Neural-network predictions for possibly hypothetical materials (not first-principles results).

Compound	Space group	Method	Resistivity–mean free path product (ρλ) [×10⁻¹⁶ Ω m²]
Bi2 In8 Rh1	Cm	ML-DFT-r2SCAN	19.5
As2 Ge3 Sb1 Se3	Pma2	ML-DFT-r2SCAN	33.6
Au2 B2 C1 Np1	I4/mmm	ML-DFT-r2SCAN	22.9
Sc14InSi	Amm2	ML-DFT-r2SCAN	43.7